Machine-learning estimates, not calculations

Q: What does ML-DFT (r2SCAN) give for N interstitial migration in YOF (space group R-3m, no. 166) (rhombohedral, singly negative)?
A: The migration barrier is 1.49 eV.

Task: estimate the estimated DFT (r2SCAN) result for Pd interstitial migration in SnO2 (space group P42/mnm, no. 136) (rutile, net charge 0).
Answer: migration barrier 0.37 eV